Properties predicted by machine learning for real and hypothetical materials (not calculations).

amorphous Sc38Si36Sr19Tm7 oxide by ML-HSE06 (remark: a learned potential made the glass) → predicted band gap including tail states 5.48 eV